Ag(111) on YTaO4(−111) (M′-fergusonite structure) by ML-r2SCAN+rVV10 with HSE06 band edges => n-SBH 1.72 eV
HgZn5O6 (Pban) by ML-DFT-r2SCAN => elastic shear modulus 33.5 GPa